Machine-learning estimates, not calculations

{"formula": "cubic ZnSe2(110) on a cubic RbCaF3(110) substrate", "xc": "ML-estimated r2SCAN+rVV10", "work of separation per unit area [J/m2]": 0.9}